Estimates for ideal, clean interfaces

At the surrogate r2SCAN+rVV10 level, CdCl2(0001) (R-3m) covered by AgTcO4(112) (I41/a) shows an ideal work of separation (W_sep) of 0.23 J m⁻².

At the surrogate r2SCAN+rVV10 level, Pbam Ti9Se2(010) on Pm-3m TiRu(100) shows an ideal work of separation (W_sep) of 3.97 J m⁻².

According to surrogate r2SCAN+rVV10, P4/nmm PbBrF(001) on Pm-3m RbMnF3(100) has an ideal work of separation (W_sep) of 0.41 J m⁻².

At the surrogate r2SCAN+rVV10 level, Pd(001) on BeO(10−10) (wurtzite structure) (remark: this method failed a lab check: a work of adhesion's change between two substrates) shows a separation work of 0.9 J m⁻².

At the surrogate r2SCAN+rVV10 level, BaAg5(10-10) (P6/mmm) covered by RuB2(100) (Pmmn) shows an ideal work of separation (W_sep) of 2.34 J m⁻².

According to surrogate r2SCAN+rVV10, Pm-3m TbHg(100) on F-43m GaSb(110) (remark: this method failed a lab check: work of separation) has an ideal work of separation (W_sep) of 2.16 J m⁻².

At the surrogate r2SCAN+rVV10 level, Pnma Ru2Si(100) on Cmcm CaAg(001) shows an ideal work of separation (W_sep) of 2.77 J m⁻².

According to surrogate r2SCAN+rVV10, Ba(110) bonded to HfN(110) (remark: this method has passed no lab check, and failed one on pairs that react) has a separation work of 2.14 J m⁻².